Estimates, from a fitted model

For each compound: ML-estimated fundamental gap [eV]; ML-estimated high-frequency dielectric constant
Al4Si0.7Pb0.3C4: 2.09, 7.1
NaHgPS4 [P2_12_12_1, no. 19]: 2.96, 5.0
Al0.99Ga0.01N: 6.10, 4.20
Rb2SnBr5.73I0.27: 2.54, 3.27
ScOBr0.66I0.34: 3.74, 4.08
Rb2EuGaS4: 2.08, 4.35
Bi0.31La0.69I3: 2.16, 5.5
CsPr0.51Ir0.49CdTe3: 0.92, 7.1
K0.2Li1.8Hg18O39: 2.48, 4.57
Ca2CuCl2(SO)2: 2.75, 3.79
EuP0.9V0.1O4: 3.10, 3.63
Eu3Mn2Sb3O14: 2.57, 4.34
RbY0.8Dy0.2Se2 [R-3m]: 3.09, 4.95
Ag0.05Cu0.95AuS4: 0.95, 10.4
Rb9ScMo6O24: 4.11, 2.90
Pd1.7Pt0.3NBr: 0.97, 9.5